To the reader: each result here is what a machine-learned model estimates the named functional would give, not a calculation or measurement. Some random noise has been added.

The ML-r2SCAN meta-GGA functional places the relaxed separation energy per unit area for the Al(111)/HfO2(101) (tetragonal zirconia type) stack with 11.1 S atoms per square nanometre between the layers (remark: not checked against measurements) at 0.6 J m⁻².
Using ML-r2SCAN meta-GGA, we find that the relaxed separation work (lower of the values for leaving the impurity on the film or on the substrate) for Rh(001) deposited over 9.3 atoms of Cl per square nanometre on zircon-type ZrSiO4(101) (remark: not checked against measurements) is 0.22 J m⁻².
This section concerns the Sb(0001)/TiO2(110) (rutile type) boundary decorated with 4.2 atoms/nm² of S (remark: this method failed a lab check: a work of adhesion's change between two substrates), whose interfacial work of separation (both surfaces relaxed, impurity retained by the one that binds it more strongly) in ML-r²SCAN+rVV10 is about 0.33 J m⁻².
The ML-r²SCAN+rVV10 prediction for the work of adhesion (energy per area to part the interface into relaxed surfaces, leaving the impurity where the energy is lower) of Pb(001) on MnP-type NiSi(111) with an amount of Ti equivalent to 1.78 ML where the two meet (remark: this method has passed no lab check, and failed one on pairs that react) is 2.71 J m⁻².
Entry for the Rh(111)/fluorite-type ThO2(111) interface after the addition of N at 12.9 atoms per nm² (remark: this method failed a lab check: a work of adhesion's change between two substrates): ML-r²SCAN+rVV10 interfacial work of separation (both surfaces relaxed, impurity retained by the one that binds it more strongly) = 0.18 J m⁻².
The ML-r2SCAN meta-GGA value of the interfacial work of separation for Cd(0001) in contact with rock salt-type CaO(110) across an interface containing Zr at a coverage of 0.40 ML (remark: not checked against measurements) is about 1.78 J m⁻².
Within ML-r2SCAN meta-GGA, the relaxed separation work (lower of the values for leaving the impurity on the film or on the substrate) for an overlayer of Rh(001) on Al2O3(0001) (corundum type) with an amount of B equivalent to 2/3 ML at the buried interface (remark: not checked against measurements) comes to 1.18 J m⁻².
In this work, the work of separation (relaxed, with the impurity staying on whichever surface gives the lower energy) for the Sb(0001)/TiO2(110) (rutile type) stack with Cl at 7.3 atoms per nm² between the layers (remark: this method failed a lab check: a work of adhesion's change between two substrates) at the ML-r²SCAN+rVV10 level is 0.34 J m⁻².
For a system consisting of the interface between In(101) and orthorhombic perovskite-type LaGaO3(120) containing 1.3e15 atoms/cm² of B (remark: not checked against measurements), the ML-r2SCAN meta-GGA relaxed work of separation is 0.5 J m⁻².
Our ML-r²SCAN+rVV10 estimate of the relaxed film-substrate work of separation for Re-terminated rhenium diboride-type ReB2(0001) coated with Pt(001), with Ti impurities at 6.9e14 cm⁻² at the boundary (remark: this method has passed no lab check, and failed one on pairs that react) is 5.15 J m⁻².
